This document contains no calculations or measurements, only machine-learned estimates of what each named method would give. Some random noise has been added.

The value we adopt for the ML-r2SCAN+rVV10 film-substrate work of separation (including relaxation, with the impurity remaining on the surface where it is more stable) of Pb(111)/B-ended aluminium diboride-type ZrB2(0001) with B at an areal density of 2.6 nm^-2 between film and substrate (remark: this method has passed no lab check, and failed one on pairs that react) is 1.4 J/m².
System: the interface between Li(110) and B-ended aluminium diboride-type TiB2(0001) containing 3.8e14 atoms/cm² of H (remark: this method has passed no lab check, and failed one on pairs that react); functional: ML-r2SCAN+rVV10; relaxed work of adhesion: 3.8 J/m².
In the case of CuPd(110) on IrO2(100) (rutile structure) with 2.4e14 atoms/cm² of H where the two meet (remark: this method has passed no lab check, and failed one on pairs that react), the film-substrate work of separation (including relaxation, with the impurity remaining on the surface where it is more stable) from ML-r2SCAN+rVV10 is 2.1 J/m².
ML-r2SCAN+rVV10 | the Mo(110)/A-type sesquioxide-type La2O3(0001) stack with an amount of H equivalent to 0.80 ML between the layers (remark: this method failed a lab check: a work of adhesion's change between two substrates) | work of separation (relaxed separated slabs minus the joined interface, per unit area, with the impurity on its preferred side) | about 1.03 J/m²
When the Pb(111)/Hf-ended aluminium diboride-type HfB2(0001) interface after the addition of 1.3e15 atoms/cm² of H (remark: not checked against measurements) is treated with ML-r2SCAN, the relaxed adhesion energy (work per area to split the interface, minimized over which surface keeps the impurity) is 0.6 J/m².
Within ML-r2SCAN, the relaxed adhesion energy (work per area to split the interface, minimized over which surface keeps the impurity) for In(101) on Sr-ended SrVO3(001) (cubic perovskite structure) with an amount of Si equivalent to 1/4 ML trapped beneath the film (remark: not checked against measurements) comes to about 0.8 J/m².
Note on Mo(110) deposited over 6.9e14 H atoms per square centimetre on N-ended ε-Fe2N-type Ta2N(11-21) (remark: not checked against measurements): relaxed separation work with ML-r2SCAN is 2.3 J/m².
Checked the ML-r2SCAN+rVV10 relaxed work of adhesion for the Ca(001)-on-WC-ended W2C(110) (ζ-Fe2N structure) interface carrying an amount of Al equivalent to 1.88 ML (remark: this method has passed no lab check, and failed one on pairs that react) and got 2.3 J/m².
Going by ML-r2SCAN, the relaxed film-substrate work of separation for PdCoO2(01-12) (delafossite structure) coated with Rh(001), with C impurities at 4.6e14 cm⁻² at the boundary (remark: not checked against measurements) should be 1.5 J/m2.
In the case of the Ir(111)-on-YTaO4(010) (M′-fergusonite structure) interface carrying B at 0.69 monolayer coverage (remark: this method failed a lab check: a work of adhesion's change between two substrates), the relaxed separation energy per unit area from ML-r2SCAN+rVV10 is 1.64 J/m².
The ML-r2SCAN functional places the work of separation for an interface holding 3.4e14 C atoms per square centimetre between Re(0001) and rock salt-type MgO(110) (remark: not checked against measurements) at 1.9 J/m2.
This section concerns the Re(0001)/wurtzite-type ZnO(10-10) junction incorporating N at 11.9 atoms per nm² (remark: not checked against measurements), whose work of adhesion (energy per area to part the interface into relaxed surfaces, leaving the impurity where the energy is lower) in ML-r2SCAN is 0.4 J/m².
In ML-r2SCAN+rVV10, the interfacial work of separation associated with CuPd(110) deposited over a sheet density of 2.8e14 N atoms per cm² on anti-anatase-type Mo2N(001) (remark: this method has passed no lab check, and failed one on pairs that react) is about 2.28 J/m2.
The table lists the ML-r2SCAN impurity-modified work of separation for Sb(0001) on B-ended HfB2(0001) (aluminium diboride structure) with H at an areal density of 12.7 nm^-2 where the two meet (remark: not checked against measurements) as 0.0 J/m2.
For Ta(110) on ZrN(001) (rock salt structure) with 1.3e15 Al atoms per square centimetre where the two meet (remark: this method has passed no lab check, and failed one on pairs that react), we find the ML-r2SCAN+rVV10 impurity-modified work of separation to be 2.2 J/m2.
Here the relaxed separation energy per unit area for Rh(111) on Ta-ended tungsten carbide-type TaN(0001) with 11.5 atoms of F per square nanometre between them (remark: this method has passed no lab check, and failed one on pairs that react) is given by ML-r2SCAN+rVV10 as 0.6 J/m².
Turning to the Ir(001)/fluorite-type CaF2(111) interface after the addition of an amount of B equivalent to 1/2 ML (remark: not checked against measurements), the ML-r2SCAN work of separation after relaxation amounts to 0.6 J/m².
The ML-r2SCAN+rVV10 prediction for the work of separation of Pt(111) deposited over 1.1e15 atoms/cm² of C on WO3(010) (monoclinic tungsten trioxide structure) (remark: this method failed a lab check: a work of adhesion's change between two substrates) is 0.8 J/m².
